Task: estimate the ML-r²SCAN+rVV10 result for C$_4$H$_4$Sb$_6$Te$_2$ [No. 14].
Answer: cohesive energy per atom 3.85 eV/atom

Task: estimate the ML-r²SCAN result for Ni$_3$Ru [No. 139].
Answer: cohesive energy per atom 4.96 eV/atom

Q: What does ML-r²SCAN+rVV10 give for BiInBr6 [C2]?
A: The cohesive energy per atom is 2.68 eV/atom.

Task: estimate the ML-r²SCAN result for U$_2$PuCeRb$_2$Cs$_2$O$_{12}$ [No. 14].
Answer: cohesive energy per atom 5.81 eV/atom